Estimated by a model fitted to DFT

According to estimated r2SCAN+rVV10, Pmmn RuB2(001) on R-3m As(0001) has a work of separation of 1.7 J/m². At the estimated r2SCAN+rVV10 level, a film of Pt(001) on Ti-terminated aluminium diboride-type TiB$_{2}$(0001) (remark: this method has passed no lab check, and failed one on pairs that react) shows a work of separation of 7.16 J/m². According to estimated r2SCAN+rVV10, an I-43d Y$_{2}$C$_{3}$(100)/Fm-3m Ca(100) junction has a work of separation of 1.7 J/m². According to estimated r2SCAN+rVV10, Pm-3m RbCaF3(100) on R3m Ga3PO7(11-20) has a work of separation of 1.53 J/m². According to estimated r2SCAN+rVV10, P63/mcm Sc5Ge3(0001) on Pnma Ni2Ge(100) has a work of separation of 3.23 J/m². At the estimated r2SCAN+rVV10 level, a Fm-3m Ir$_{2}$P(110)/P-3m1 Rb$_{2}$PtC$_{2}$(10-10) junction (remark: this method failed a lab check: work of separation) shows a work of separation of 0.69 J/m². According to estimated r2SCAN+rVV10, Cmm2 V2MoO8(010) on P4/mmm K2PtCl4(100) has a work of separation of 0.32 J/m². At the estimated r2SCAN+rVV10 level, Fm-3m Cu(111) on Pm-3m TiTc(110) shows a work of separation of 3.95 J/m². At the estimated r2SCAN+rVV10 level, R-3c Zr3O(11-23) on Pbam Y4C5(010) shows a work of separation of 3.5 J/m². According to estimated r2SCAN+rVV10, Al(111) on LaInO3(010) (orthorhombic perovskite structure) (remark: this method failed a lab check: a work of adhesion's change between two substrates) has a work of separation of 2.74 J/m². According to estimated r2SCAN+rVV10, a Fm-3m Al(100)/Pnnm RuP$_{2}$(101) junction (remark: this method failed a lab check: work of separation) has a work of separation of 2.41 J/m². According to estimated r2SCAN+rVV10, a P6$_{3}$/mmc Co(10-11)/Fm-3m BaF$_{2}$(110) junction (remark: this method failed a lab check: work of separation) has a work of separation of 0.64 J/m².